Machine-learning estimates, not calculations

- SiSe2(110) [Ibam]/Ga2Te5(121) [I4/m] interface: estimated r²SCAN+rVV10 ideal work of separation 0.2 J m⁻²
- PdHg(110) [P4/mmm]/Cs2P3(111) [Fmmm] interface: estimated r²SCAN+rVV10 (remark: this method failed a lab check: work of separation) ideal work of separation 0.6 J m⁻²
- I4/mmm Mn2Au(110) on P4/mbm Nb3Si2(100): estimated r²SCAN+rVV10 ideal work of separation 3 J m⁻²
- MgB2(10-11) [P6/mmm]/Ga2O3(100) [C2/m] interface: estimated r²SCAN+rVV10 (remark: this method failed a lab check: work of separation) ideal work of separation 1.1 J m⁻²
- La(111) on NaF(001) (rock salt structure): estimated r²SCAN+rVV10 (remark: this method failed a lab check: a work of adhesion's change between two substrates) ideal work of separation 0.5 J m⁻²
- Co(10-10) [P6_3/mmc]/RbLaO2(0001) [R-3m] interface: estimated r²SCAN+rVV10 (remark: this method failed a lab check: work of separation) ideal work of separation 0.5 J m⁻²
- ScPt(110) [Pm-3m]/InSb(110) [F-43m] interface: estimated r²SCAN+rVV10 (remark: this method failed a lab check: work of separation) ideal work of separation 1.6 J m⁻²
- ZrRu(110) [Pm-3m]/V2GaC(0001) [P6_3/mmc] interface: estimated r²SCAN+rVV10 ideal work of separation 4.5 J m⁻²
- NiAl(110) [Pm-3m]/SbI3(01-12) [R-3] interface: estimated r²SCAN+rVV10 (remark: this method failed a lab check: work of separation) ideal work of separation 1 J m⁻²
- Zr(0001) [P6_3/mmc]/ZrNi3(10-11) [P6_3/mmc] interface: estimated r²SCAN+rVV10 ideal work of separation 4.8 J m⁻²
- TeO2(110) [P4_12_12]/SiO2(100) [P4_12_12] interface: estimated r²SCAN+rVV10 ideal work of separation 2.5 J m⁻²
- Pd4S(001) [P-42_1c]/Pb(100) [Fm-3m] interface: estimated r²SCAN+rVV10 ideal work of separation 2.8 J m⁻²
- ZnGeAs2(101) [I-42d]/CuInSe2(101) [I-42d] interface: estimated r²SCAN+rVV10 ideal work of separation 0.9 J m⁻²
- I4/mcm Co2B(110) on P-3m1 La2O2S(0001): estimated r²SCAN+rVV10 (remark: this method failed a lab check: work of separation) ideal work of separation 2.1 J m⁻²
- HgIn(01-12) [R-3m]/TmAu(100) [Pm-3m] interface: estimated r²SCAN+rVV10 ideal work of separation 2.3 J m⁻²
- CuBSe2(103) [I-42d]/CdS(11-20) [P6_3mc] interface: estimated r²SCAN+rVV10 ideal work of separation 0.7 J m⁻²